formula	space group	method	shear modulus G [GPa]
Gd2Co2Cu5Si4Ni	Fmmm	ML-r2SCAN	75
YZnFeTiO6	Pc	ML-r2SCAN+U	74
Au5 Cu1 In2 Sc4 Tb2	P4/nmm, #129	ML-r2SCAN	38.9
Ca1 La1 Mg2 Si2	P-3m1, #164	ML-r2SCAN	40.1
Pd1 S1 Ta4	P4/nmm, #129	ML-r2SCAN	49
YSr4Al5	P4/mmm	ML-r2SCAN	25.2
Li4 Mg5 O10	P-1, #2	ML-r2SCAN	67
Au1 Rh3 Sr5 Y1 Zn4	P4/mmm, #123	ML-r2SCAN	22.6
Rb2Ni2SnTe4	Fmm2	ML-r2SCAN	11.1
Ga5 O3 P3	Pmm2, #25	ML-r2SCAN	37.3
Ir2 S4 Se2 V1	P4/mmm, #123	ML-r2SCAN	46.2
Ag5 Ga4 La5 Pt1 Zn7	Amm2, #38	ML-r2SCAN	30.0
Ge1 Rh4 Ti1 Zn2	P312, #149	ML-r2SCAN	75
K1 O6 Te1 V1	P-31c, #163	ML-r2SCAN	27.7
Bi2SiSe5	C2/m	ML-r2SCAN	10.0
Rh7 Te1 Y1 Zn6	Pmm2, #25	ML-r2SCAN	63